{"formula": "MgY₂Si₉", "sg": "P4/mmm", "xc": "ML-r²SCAN", "plasma energy ħω_p [eV]": 5.7}
{"formula": "EuHI", "sg": "P4/nmm", "case": "evaluated at temperature T = 300 K", "xc": "ML-r²SCAN+rVV10", "lattice thermal conductivity without isotope scattering [W/m·K]": 2.6}
{"formula": "a-SiO₂/a-HfO₂ interface with La–Sn oxide interlayer (cation ratio 50:50)", "xc": "ML-r²SCAN", "remark": "a learned potential made the glass; this method failed a lab check; the HfO2 is largely crystalline", "change in threshold voltage [V]": -0.37}
{"formula": "monolayer arsenene/Mg (101̄0) interface", "xc": "ML-r²SCAN+rVV10 with HSE06 band edges", "remark": "this method failed a lab check", "ΦBn [eV]": 0.5}
{"formula": "F-43m YNiBi(110) on P3221 SiO2(10-10), fit 3", "xc": "ML-r²SCAN+rVV10 with HSE06 band edges", "valence-band offset (film minus the substrate) [eV]": 4.8}
{"formula": "BaY₂ZrTe₃Se₃", "sg": "Cc", "case": "Nb_{Zr} defect, defect formation energy minimized over growth conditions", "xc": "ML-r²SCAN+rVV10 with HSE06 band edges", "remark": "further charges may be stable", "formation energy ΔEf with the Fermi level at the center of the bandgap [eV]": 0.8}
{"formula": "Sc4Mn2BeSi4BC", "sg": "I4mm", "case": "(103) surface", "xc": "ML-r²SCAN", "γ_surf [J m-2]": 1.7}
{"formula": "tetragonal BaNb₇O₉ (001) grown on cubic RuS₂ (100)", "xc": "ML-r²SCAN+rVV10", "remark": "this method failed a lab check", "separation work [J m-2]": 1.2}
{"formula": "RuSb", "sg": "P6₃/mmc", "xc": "ML-HSE06", "estimated bandgap [eV]": 0.0}
{"formula": "ZnSiO₃", "sg": "R3̄", "case": "Siᵢ defect, defect formation energy minimized over growth conditions", "xc": "ML-r²SCAN with HSE06 band edges", "remark": "further charges may be stable", "formation energy ΔEf with the Fermi level at the center of the bandgap [eV]": 4.2}
{"formula": "LiGe₃N₄", "sg": "Pbca", "case": "temperature: 300", "xc": "ML-r²SCAN", "isotope-pure κph at T = 300 K, averaged over directions (BTE, r2SCAN) [W/m·K]": 33}
{"formula": "TaHf₉In₂", "sg": "P4/mmm", "case": "In/Ta site exchange, charge: 0", "xc": "ML-r²SCAN", "antisite pair formation energy (nearby sites) [eV]": 0.1}
{"formula": "cubic LiTl (110) grown on tetragonal SnF₄ (001)", "xc": "ML-r²SCAN+rVV10", "remark": "this method failed a lab check", "separation work [J m-2]": 1.8}
{"formula": "β-(Al₀.₂₅Lu₀.₇₅)₂O₃/β-AlGaO₃, pseudomorphic on β-Al₁.₂₅In₀.₂₅Ga₀.₅O₃(001)", "xc": "an ML model of a dielectric-dependent hybrid + spin-orbit coupling", "remark": "this method failed a lab check", "valence-band offset (first layer minus the second layer) [eV]": 0.8}
{"formula": "amorphous magnesium-yttrium-tantalum-boron alloy (46 at.% Mg, 21 at.% Y, 11 at.% Ta and 22 at.% B)", "xc": "ML-r²SCAN", "remark": "a learned potential made the glass; the modulus is about 15% above a fully relaxed glass's", "modulus of elasticity [GPa]": 55}
{"formula": "monolayer PbI₂/Td-WTe₂ interface", "xc": "ML-r²SCAN+rVV10 with HSE06 band edges", "remark": "this method failed a lab check", "ΦBn [eV]": 0.4}
{"formula": "NbVFe₂BiO₉", "sg": "P4̄2₁m", "xc": "ML-r²SCAN+U", "electron effective mass [m0]": 6}
{"formula": "cubic GaP (110)/orthorhombic Y₃TaO₇ (110) heterostructure", "xc": "ML-r²SCAN+rVV10 with HSE06 band edges", "valence-band offset (film minus the substrate) [eV]": 2.6}
{"formula": "Hf₂Se₂SO", "sg": "P4/nmm", "xc": "ML-HSE06", "high-frequency relative permittivity": 10}
{"formula": "MnSnVO6", "sg": "Immm", "xc": "ML-r²SCAN+U and HSE06", "high-frequency relative permittivity": 6.0}
{"formula": "CsRbBi₂", "sg": "P2₁", "case": "(010) facet", "xc": "ML-RPBE", "nitrogen adsorption energy calculated with the RPBE functional [eV]": 1.7}
{"formula": "NaN₆", "sg": "P6/mmm", "xc": "ML-r²SCAN+rVV10, quasi-harmonic to first order", "mean linear thermal expansion coefficient at 300 K from r2SCAN [ppm/K]": 38}
{"formula": "Li₃GaO₃", "sg": "P2₁/c", "case": "Gaᵢ defect", "xc": "ML-DD-RSH-CAM", "remark": "further charges may be stable", "(0/−1) CTL above the VBM [eV]": 7.0}
{"formula": "IrPtSb₃", "sg": "R3̄", "xc": "ML-r²SCAN", "plasma energy ħω_p [eV]": 3.3}